Q: What does ML-HSE06 + spin-orbit coupling give for the InxAl1−xSb (x = 0.4375)/In0.625Ga0.375As0.0625P0.9375 interface (substrate: GaSb(001)) (remark: this method failed a lab check)?
A: The conduction band lineup (second layer measured from the first layer) is -0.92 eV.